# Predictions of a model fitted to DFT for known or invented materials

Formula & Method & Schottky barrier height for electrons [eV] \\
\hline
TiO2-terminated BaTiO3(001)–Co(0001) interface & ML-r2SCAN+rVV10 with HSE06 band edges & 0.11 \\
Cu(001) on Sr-ended SrZrO3(101) (orthorhombic perovskite structure) & ML-r2SCAN+rVV10 with HSE06 band edges & 1.77 \\